The following values are all machine-learning estimates of the named functional's results, rather than calculations or measurements. Some random noise has been added.

Next is AgMg(110) on Mg-terminated MgB2(0001) with a sheet density of 5.6e14 Si atoms per cm² between them (remark: this method has passed no lab check, and failed one on pairs that react), where ML-r2SCAN+rVV10 puts the relaxed adhesion energy (work per area to split the interface, minimized over which surface keeps the impurity) at about 1.76 J m-2.
ML-DFT-r2SCAN puts the relaxed film-substrate work of separation for the V(110)/V-terminated SrVO3(001) boundary decorated with 10.3 atoms of Cl per square nanometre (remark: not checked against measurements) at about 0.1 J m-2.
For Bi(0001) bonded to Nb2O5(111) with 1.2e15 atoms/cm² of Zr in between (remark: not checked against measurements), the interfacial work of separation (both surfaces relaxed, impurity retained by the one that binds it more strongly) at the ML-DFT-r2SCAN level of theory is about 1.9 J m-2.
ML-DFT-r2SCAN puts the relaxed separation work for the Ru(0001)/PdCoO2(01-12) stack with C at a coverage of 3/4 ML between the layers (remark: not checked against measurements) at 1.6 J m-2.
For a layer of Ta(110) on a substrate of BaO-terminated BaTiO3(001) with F at an areal density of 6.3 nm^-2 sandwiched between them (remark: this method failed a lab check: a work of adhesion's change between two substrates), the relaxed film-substrate work of separation expected from ML-r2SCAN+rVV10 is about 0.8 J m-2.
The relaxed work of adhesion for an overlayer of In(101) on NbB(010) with F at an areal density of 9.6 nm^-2 at the buried interface (remark: not checked against measurements), according to ML-DFT-r2SCAN, is 0.5 J m-2.
In the ML-DFT-r2SCAN description of the Ca(111)-on-Al-terminated V2AlC(0001) interface carrying 8.6e14 H atoms per square centimetre (remark: not checked against measurements), the relaxed adhesion energy (work per area to split the interface, minimized over which surface keeps the impurity) is 1.14 J m-2.
For Fe(110) in contact with Hf-terminated SrHfO3(010) across an interface containing 6.0 B atoms per square nanometre (remark: not checked against measurements), we find the ML-DFT-r2SCAN work of separation to be about 1.7 J m-2.
The ML-r2SCAN+rVV10 value of the relaxed interfacial work of separation for a film of Ag(001) on CoSi2(111) with H impurities at 3.1e14 cm⁻² at the interface (remark: this method has passed no lab check, and failed one on pairs that react) is about 1.9 J m-2.
ML-DFT-r2SCAN | the Pt3Sn(111)/S-terminated Ti2SC(0001) stack with 1/3 ML of N between the layers (remark: not checked against measurements) | relaxed adhesion energy (work per area to split the interface, minimized over which surface keeps the impurity) | 0.5 J m-2
Here the work of separation (relaxed separated slabs minus the joined interface, per unit area, with the impurity on its preferred side) for the interface between Ag(111) and MoO2(010) containing 1/2 ML of Cl (remark: this method has passed no lab check, and failed one on pairs that react) is given by ML-r2SCAN+rVV10 as about 0.4 J m-2.
Method: ML-r2SCAN+rVV10; property: work of separation (relaxed separated slabs minus the joined interface, per unit area, with the impurity on its preferred side); structure: the CoAl(110)/Ta-terminated tungsten carbide-structured TaN(10-11) boundary decorated with Mg at 6.7 atoms per nm² (remark: this method has passed no lab check, and failed one on pairs that react); value: 1.97 J m-2.
In ML-DFT-r2SCAN, the relaxed work of separation associated with the Au(111)/baddeleyite-structured ZrO2(001) boundary decorated with 13.7 atoms/nm² of Mn (remark: not checked against measurements) is 1.9 J m-2.
Note on La(111) bonded to W-terminated WC(0001) with Mg at an areal density of 12.5 nm^-2 in between (remark: this method has passed no lab check, and failed one on pairs that react): relaxed separation work (lower of the values for leaving the impurity on the film or on the substrate) with ML-r2SCAN+rVV10 is about 1.7 J m-2.
